Surrogate-model predictions

Within ML-r2SCAN+rVV10, the YCo$_5$(11-21)/Y$_5$Ge$_3$(10-10) interface is found to have a work of separation W$_{sep}$ of 3.12 J m⁻².

the interface between Cu$_3$Au(111) and B-terminated YB$_2$(0001) was studied in ML-r2SCAN+rVV10 (remark: this method has passed no lab check, and failed one on pairs that react), where its work of separation W$_{sep}$ equals 3.93 J m⁻².

the interface between W(110) and MgTiO$_3$(10−14) was studied in ML-r2SCAN+rVV10 (remark: this method failed a lab check: a work of adhesion's change between two substrates), where its work of separation W$_{sep}$ equals 1.56 J m⁻².

Within ML-r2SCAN+rVV10, the tetragonal YSi$_2$(001)/SrRuO$_3$(010) interface is found to have a work of separation W$_{sep}$ of 3.05 J m⁻².

Within ML-r2SCAN+rVV10, the Rh(100)/NiGe(011) interface is found to have a work of separation W$_{sep}$ of 3.75 J m⁻².

the interface between Sb(0001) and brookite-structured TiO$_2$(001) was studied in ML-r2SCAN+rVV10 (remark: this method failed a lab check: a work of adhesion's change between two substrates), where its work of separation W$_{sep}$ equals 0.28 J m⁻².

Within ML-r2SCAN+rVV10, the Mo$_5$Si$_3$(110)/Ru(0001) interface is found to have a work of separation W$_{sep}$ of 5.15 J m⁻².

P6422 TaSi2(0001) on F-43m InP(111)B was studied in ML-r2SCAN+rVV10 (remark: this method failed a lab check: work of separation), where its work of separation W$_{sep}$ equals 2.02 J m⁻².

Within ML-r2SCAN+rVV10, the Bi(0001)/LiGa(111) interface is found to have a work of separation W$_{sep}$ of 0.56 J m⁻².

Within ML-r2SCAN+rVV10, the cubic CdSe(110)/hexagonal GaN(10-10) interface is found to have a work of separation W$_{sep}$ of 0.73 J m⁻².

Within ML-r2SCAN+rVV10, the KErS$_2$(10-14)/BiInO$_3$(110) interface is found to have a work of separation W$_{sep}$ of 0.84 J m⁻².

the PtGe$_2$(110)/NdTe(100) interface was studied in ML-r2SCAN+rVV10, where its work of separation W$_{sep}$ equals 1.29 J m⁻².

Within ML-r2SCAN+rVV10, the Ti$_2$N(210)/HfH$_2$(101) interface is found to have a work of separation W$_{sep}$ of 2.82 J m⁻².

Within ML-r2SCAN+rVV10, I4/mcm CsN3(101) on F-43m Li2AgSb(100) is found to have a work of separation W$_{sep}$ of 0.62 J m⁻².

the Si(110)/GdAlO$_3$(001) interface was studied in ML-r2SCAN+rVV10, where its work of separation W$_{sep}$ equals 2.1 J m⁻².

Within ML-r2SCAN+rVV10, I-42m V3S(110) on P4/mbm Nb3Si2(100) is found to have a work of separation W$_{sep}$ of 3.56 J m⁻².

Within ML-r2SCAN+rVV10, the interface between Os(0001) and CaTiO$_3$(100) (remark: this method failed a lab check: a work of adhesion's change between two substrates) is found to have a work of separation W$_{sep}$ of 1.34 J m⁻².

the TiAl(101)/LaSF(001) interface was studied in ML-r2SCAN+rVV10 (remark: this method failed a lab check: work of separation), where its work of separation W$_{sep}$ equals 1.38 J m⁻².

the NbRu(110)/ZnCl$_2$(010) interface was studied in ML-r2SCAN+rVV10 (remark: this method failed a lab check: work of separation), where its work of separation W$_{sep}$ equals 1.65 J m⁻².

the InTe(111)/WO$_3$(001) interface was studied in ML-r2SCAN+rVV10 (remark: this method failed a lab check: work of separation), where its work of separation W$_{sep}$ equals 0.67 J m⁻².

Within ML-r2SCAN+rVV10, the interface between Ce(111) and OsO$_2$(110) (remark: this method has passed no lab check, and failed one on pairs that react) is found to have a work of separation W$_{sep}$ of 4.92 J m⁻².

Within ML-r2SCAN+rVV10, Im-3m V(110) on I-42d CuInSe2(101) (remark: this method failed a lab check: work of separation) is found to have a work of separation W$_{sep}$ of 2.73 J m⁻².

Within ML-r2SCAN+rVV10, the Pt$_2$Te$_3$(0001)/Ni$_2$B(110) interface is found to have a work of separation W$_{sep}$ of 2.15 J m⁻².

Ni(001) on WO2(100) (tugarinovite structure) was studied in ML-r2SCAN+rVV10 (remark: this method has passed no lab check, and failed one on pairs that react), where its work of separation W$_{sep}$ equals 2.59 J m⁻².

Within ML-r2SCAN+rVV10, Pm-3m HoHg(100) on P-1 HfZrO4(001) [baddeleyite (001)] (remark: this method failed a lab check: work of separation) is found to have a work of separation W$_{sep}$ of 2.92 J m⁻².

the FePt(100)/hexagonal CdSe(10-10) interface was studied in ML-r2SCAN+rVV10 (remark: this method failed a lab check: work of separation), where its work of separation W$_{sep}$ equals 1.41 J m⁻².

P4/mmm MnGa(001) on P63/mmc Zr(10-10) was studied in ML-r2SCAN+rVV10, where its work of separation W$_{sep}$ equals 3.79 J m⁻².

the PdHg(110)/Re(0001) interface was studied in ML-r2SCAN+rVV10, where its work of separation W$_{sep}$ equals 2.93 J m⁻².

Within ML-r2SCAN+rVV10, the VIr$_3$(110)/Cu$_3$NbSe$_4$(110) interface (remark: this method failed a lab check: work of separation) is found to have a work of separation W$_{sep}$ of 2.46 J m⁻².

Within ML-r2SCAN+rVV10, the Cr(110)/LaMg$_2$(100) interface is found to have a work of separation W$_{sep}$ of 2.51 J m⁻².

the WO$_3$(001)/CoAsS(010) interface was studied in ML-r2SCAN+rVV10, where its work of separation W$_{sep}$ equals 0.89 J m⁻².

Within ML-r2SCAN+rVV10, the V$_2$GaC(0001)/YAlO$_3$(110) interface (remark: this method failed a lab check: work of separation) is found to have a work of separation W$_{sep}$ of 1.96 J m⁻².